Calculated results with some random noise added

Calculations on a nearest-neighbor pair of an extra, interstitial Cu atom and Mg replacing a Hf atom in monoclinic HfO2 with approximate HSE06 yield a binding energy in the neutral charge state of 6.44 eV.